These calculated values have been blurred a little, so none is exact

Q: What does approximate hybrid DFT (HSE06) give for the C_O-Mg_Si complex in quartz (SiO2) (P3221, No. 154)?
A: The binding energy (positive if they attract) (C_O(0) + Mg_Si(-1) → C_O–Mg_Si(-1)) is 2.02 eV.